ML-HSE06 + SOC gives a Ge/GaSb0.9375As0.0625 heterostructure on a (110) GaAs substrate (remark: this method failed a lab check) a CBM of GaAs0.0625Sb0.9375 relative to Ge of -0.02 eV. ML-HSE06 + SOC predicts that an In0.75Ga0.25As0.1875P0.8125/In0.4375Al0.5625Sb0.625P0.375 heterostructure on a (110) In0.75Al0.25As substrate (remark: this method failed a lab check) has a CBM of In0.4375Al0.5625Sb0.625P0.375 relative to In0.75Ga0.25As0.1875P0.8125 of 0.86 eV. ML-HSE06 + SOC predicts that a Ge0.25Si0.75/ZnSe0.875S0.125 heterostructure on a (110) Sb substrate (remark: this method failed a lab check) has a CBM of ZnS0.125Se0.875 relative to Si0.75Ge0.25 of 0.43 eV. ML-HSE06 + SOC gives a GaAs/AlP0.875As0.125 heterostructure on a (001) InAs substrate (remark: this method failed a lab check) a CBM of AlAs0.125P0.875 relative to GaAs of 0.25 eV.